Surrogate-model predictions

zinc-blende GaAs (F-43m), substitutional Zn on the Ga site and the Ag_Ga substitutional defect on neighbouring sites by ML-predicted HSE06 => binding energy (positive if they attract) (Fermi level at mid-gap) -0.3 eV
monoclinic HfO2, nearest-neighbor pair of an O interstitial and an extra, interstitial Cr atom by ML-estimated HSE06 (remark: shallow levels aren't counted) => transition level above valence band (-2/-3) 5.31 eV
4H-SiC, Sr replacing a Si atom paired with a vacancy on the Si site by surrogate HSE06 => binding energy (positive if they attract) (Sr_Si(-2) + v_Si(-1) → Sr_Si–v_Si(-3)) 0.45 eV
HfZrO4 (Pc), one B atom in place of a host Zr atom in the first coordination shell of a single Hf vacancy, an ordered alloy by ML-predicted HSE06 (remark: shallow levels aren't counted) => transition level above valence band (0/-1) 1.29 eV
anatase (TiO2), C_Ti-Ta_Ti complex by ML-predicted HSE06 (remark: shallow levels aren't counted) => +3/+2 thermodynamic level (from VBM) 0.47 eV
wurtzite GaN, Zn occupying one Ga site with Na on the Ga sublattice as its nearest neighbour by estimated HSE06 (remark: shallow levels aren't counted) => transition level above valence band (-2/-3) 1.96 eV
InGaZnO4 (P2/m), beryllium replacing a zinc atom next to a N_O substitution, an ordered alloy by estimated HSE06 => binding energy (positive if they attract) (Be_Zn(0) + N_O(0) → Be_Zn–N_O(0)) -0.01 eV
zinc-blende ZnTe, P-on-Te substitution with one Al atom in place of a host Zn atom as its nearest neighbour by ML-HSE06 => energy released by the reaction Al_Zn(+1) + P_Te(-1) → Al_Zn–P_Te(0) 0.67 eV